These calculated values have been blurred a little, so none is exact.

With exchange and correlation described by approximate r2SCAN+rVV10, the W_sep for the Co₂B(211) [I4/mcm]/As₂Te₃(201) [C2/m] interface (remark: this method failed a lab check: work of separation) is about 1.8 J/m².
For a system consisting of a Hg₀.₅₆₂₅Mg₀.₄₃₇₅S₀.₅₆₂₅Te₀.₄₃₇₅/Hg₀.₅Zn₀.₅S₀.₉₃₇₅Se₀.₀₆₂₅ heterostructure, strained to Hg₀.₂₅Cd₀.₇₅S (001), the approximate HSE06 + spin-orbit coupling band offset VBM(first layer) − VBM(second layer) is about 0.44 eV.
Note on Al on Hf's site next to Ti on Hf's site in HfO2 (Pca21) (remark: Al_Hf–Ti_Hf(-8) may not be converged; some electrons of Al_Hf–Ti_Hf(-8) may be the host's own): metastable (7-/8-) level relative to the valence band maximum with approximate r2SCAN is about 5.36 eV.
We report the approximate r2SCAN+rVV10 W_sep for the YSi₂(103) [I4₁/amd]/AlNbO₄(001) [C2/m] interface (remark: this method failed a lab check: work of separation) as about 1.07 J/m².
Using approximate HSE06, we find that the ΔE (main interface site → interstitial site in Ge interior) for Cu as an interstitial at the interface of Ge on Si(001) (1.69×10¹⁴ per cm²) (remark: another sort of site lies lower) is about 0.4 eV.
Result for interfacial In occupying Al or Ga lattice sites in the Al₀.₂₅Ga₀.₇₅As/GaAs(001) heterostructure (1.56×10¹⁴ per cm²), approximate HSE06 level, band offset shift (Al₀.₂₅Ga₀.₇₅As − GaAs): about 0.0 eV.
Method: approximate r2SCAN; property: ΔE (substituting for P in In₀.₅Al₀.₅P atomic layer 2, relative to the main interface site); structure: substitutional S on the P site at the In₀.₅Al₀.₅P/In₀.₅Ga₀.₅P(001) interface (1.55×10¹⁴ per cm²); value: 0.0 eV.
If approximate HSE06 (VASP, unrelaxed, k points: 2) is used for interstitial P in the amorphous film of an a-Ti₀.₅₀Si₀.₅₀/Si contact (site 2, 3 Ti and 5 Si neighbors, sample 23), the resulting electron barrier height shift is 0.1 eV.
Checked the approximate r2SCAN+rVV10 with HSE06 band edges band offset VBM(film) − VBM(substrate) for CaI₂(0001) [P3̄m1]/ThCl₄(100) [I4₁/amd] and got 2.40 eV.
